Predictions of a model fitted to DFT for materials that may not exist

We ran ML-r²SCAN+rVV10 on amorphous Si70W30 oxynitride with 42% N (remark: a learned potential made the glass) and found that its elastic modulus is 119 GPa.